Estimates for ideal, clean interfaces

With ML-r2SCAN+rVV10, we obtain for tetragonal AgInS$_2$ (110) covered by fcc Pt (110) (remark: this method failed a lab check: work of separation) a work of separation of 2.17 J/m².
With ML-r2SCAN+rVV10, we obtain for P63/mmc AuSn(0001) on Im-3m V(100) a work of separation of 3.39 J/m².
With ML-r2SCAN+rVV10, we obtain for I4/m Nb5Te4(110) on I4/mcm Mo2B(211) a work of separation of 2.08 J/m².
Calculations on P4/mmm SrNb4O6(001) on F-43m InSb(100) with ML-r2SCAN+rVV10 (remark: this method failed a lab check: work of separation) yield a work of separation of 0.95 J/m².
With ML-r2SCAN+rVV10, we obtain for rhombohedral B$_6$P (0001) covered by rhombohedral Ti$_8$C$_5$ (0001) (remark: this method failed a lab check: work of separation) a work of separation of 5.88 J/m².
With ML-r2SCAN+rVV10, we obtain for Pm-3m NdCd(111) on P63/mcm Nb5N6(0001) a work of separation of 3.32 J/m².
Calculations on RuAl(110) on VB(111) (CrB structure) with ML-r2SCAN+rVV10 (remark: this method has passed no lab check, and failed one on pairs that react) yield a work of separation of 4.68 J/m².
Calculations on body-centered tetragonal In (001) covered by fcc Ni (100) with ML-r2SCAN+rVV10 yield a work of separation of 2.81 J/m².